crystal & space group & functional & result \\
\hline
NiTiMoO$_6$ & R3m & ML-r2SCAN+U & estimated dE_g/d ln V 2.43 eV \\
Ni$_3$SeSi$_6$ & R$\bar{3}$m & ML-DFT (r2SCAN) & wavelength of the dip in R(λ) 608 nm \\